Approximate values from a learned model (not first-principles results):

crystal, space group, theory, remark, result
(111) TaW2CoB3 surface, "Cmcm, No. 63", ML-r2SCAN, -, specific surface energy 3.4 J m⁻²
melt-quenched amorphous As–S (10 at.% As and 90 at.% S), -, ML-r2SCAN+D3, a learned potential made the glass, formation energy per atom (ΔE_f) 0.0 eV per atom
Si3As, "C2/m, No. 12", ML-r2SCAN, -, static k value 11
Co19NiGa15, "I4, No. 79", ML-r2SCAN, -, enthalpy of formation -0.1 eV per atom